Calculated results with some random noise added

## HfO2 in #29, carbon-nitrogen pair (C_O–N_O)
approximate HSE results
remark: C_O–N_O(+5) may not be converged; the host may rearrange around C_O(+6); C_O(+6) may not be converged; the host may rearrange around N_O(+7); N_O(+7) may not be converged
pair binding energy (isolated defects minus complex) for Fermi level at the host's own trapped hole's level: -5.17 eV

## diamond (C), magnesium-silicon pair (Mg_C–Si_C)
approximate HSE results
pair binding energy (isolated defects minus complex) for (Mg_C–Si_C)[2-] from Mg_C[2-] + Si_C[0]: -1.85 eV

## molybdenite (MoS2) in #194, fluorine-rhenium pair (F_S–Re_Mo)
approximate HSE results
remark: the donor level of Re_Mo is probably too deep
pair binding energy (isolated defects minus complex) for (F_S–Re_Mo)[1-] from F_S[1-] + Re_Mo[0]: 0.86 eV

## rhombohedral LaAlO3 in #167, fluorine-strontium pair (F_O–Sr_La)
approximate HSE results
pair binding energy (isolated defects minus complex) for (F_O–Sr_La)[1+] from F_O[1+] + Sr_La[0]: 0.18 eV